Output of a DFT surrogate for known or invented materials (not simulated directly)

Q: What does ML-r²SCAN shifted to the HSE06 gap give for NpHO (space group R-3m)?
A: The onset of direct absorption at 1 per μm is 1.90 eV.

Q: What does ML-r²SCAN+rVV10 with HSE06 band edges give for a SrZn$_2$P$_2$(10$\bar{1}$1) (P$\bar{3}$m1)/BaAgSb(10$\bar{1}$0) (P6$_3$/mmc) heterostructure?
A: The conduction offset (film less substrate) is 0.38 eV.

Q: What does ML-DFT (r2SCAN) give for Ru$_5$W$_4$Ge (space group P4/mmm, No. 123)?
A: The formation energy with spin-orbit coupling is -0.03 eV/atom.

Q: What does ML-r²SCAN+U give for RuPaCrO$_6$ (space group P$\bar{3}$1c, No. 163)?
A: The vibrational free energy (1000 K) is -211 meV/atom.

Task: estimate the ML-DFT (r2SCAN) result for W$_2$InRbO$_8$ (space group C2/c, No. 15) (at 300 K).
Answer: lattice thermal diffusivity 1.14 mm²/s

Q: What does ML-DFT (r2SCAN) give for RuCu$_2$O$_4$ (space group C2/m, No. 12)?
A: The elastic constant (C13) is 99 GPa.

Task: estimate the ML-DFT (r2SCAN) result for Cu$_2$SbSe$_4$ (space group P2/m, No. 10).
Answer: permittivity at 633 nm (ε2) 9.5

Q: What does ML-r²SCAN, of the electrons alone, at long wavelengths give for Ir2ON2 (space group P1)?
A: The refractive index is 4.80.

Q: What does ML-DFT (r2SCAN) give for Co$_7$W$_4$Si (space group R$\bar{3}$m, No. 166)?
A: The resistivity times mean free path is 17.7 ×10⁻¹⁶ Ω m².

Q: What does ML-DFT (r2SCAN) give for the neutral point defect V$_{Gd}$ in LaGd$_3$O$_6$ (space group R$\bar{3}$, No. 148) (Gd-rich)?
A: The unrelaxed formation energy is 15.1 eV.

Task: estimate the ML-r²SCAN and r²SCAN+rVV10 result for PrKSiTe$_4$ (space group P2$_1$, No. 4).
Answer: electronic polarisability 38.6 Å³ per formula unit

Task: estimate the ML-r²SCAN+rVV10 shifted to the HSE06 gap result for Mo$_2$K$_2$O$_7$ (space group C2/m, No. 12).
Answer: Abbe number 27.9